Properties predicted by machine learning for materials that may not exist (not first-principles results):

We ran ML-DFT (r2SCAN) on Ho(HF)(BF₄)₂F [#11] and found that its normal-incidence reflectivity from ε_∞ is 0.0307.